Crystal	Theory	Remark	Predicted gap with tail states [eV]
amorphous Si45La28Ta27 oxynitride with 39% N	ML-r2SCAN	a learned potential made the glass	2.8